A fitted model's guesses for real and hypothetical materials.

an ML model of a dielectric-dependent hybrid + spin-orbit coupling run on SrHf0.75Ti0.25O3/Ba0.5Sr0.5Sn0.25Ti0.75O3 on LaLuO3(001) (remark: this method failed a lab check) finished: conduction band offset E_c(second layer) − E_c(first layer) = -1.02 eV
an ML model of a dielectric-dependent hybrid + spin-orbit coupling run on SrGeO3/LaScO3 on KTaO3(001) (remark: this method failed a lab check) finished: conduction band offset E_c(second layer) − E_c(first layer) = 3.95 eV
an ML model of a dielectric-dependent hybrid + spin-orbit coupling run on junction between Pb0.5Ba0.5ZrO3 and Sr0.5Ba0.5HfO3 (substrate: LaScO3(001)) (remark: this method failed a lab check) finished: conduction band offset E_c(second layer) − E_c(first layer) = 0.91 eV
an ML model of a dielectric-dependent hybrid + spin-orbit coupling run on junction between LaIn0.5Al0.5O3 and AgTaO3 (substrate: KTaO3(001)) (remark: this method failed a lab check) finished: conduction band offset E_c(second layer) − E_c(first layer) = -2.35 eV